SrAl₃Zn₂CrInN₈ (space group #5) | ML-r2SCAN shifted to the HSE06 gap | lowest photon energy with direct absorption coefficient α_dir ≥ 1 μm⁻¹ 2.62 eV
Ba2AlNpO6 (space group Cc) | ML-r2SCAN shifted to the HSE06 gap | lowest photon energy with direct absorption coefficient α_dir ≥ 1 μm⁻¹ 3.26 eV